Estimated by a model fitted to DFT

4H-SiC, Be on C's site next to Ga on C's site by ML-HSE06 => fixed-charge binding energy (q = -3) -0.94 eV
wurtzite AlN, C on Al's site next to Ni on Al's site by ML-HSE06 (remark: shallow levels aren't counted) => transition level above valence band (+2/+1) 0.21 eV
polar orthorhombic HfO2, Sr on Hf's site next to interstitial Mn by ML-predicted HSE06 => binding energy for Sr_Hf(-2) + Mn_i(-2) → Sr_Hf–Mn_i(-4) -0.19 eV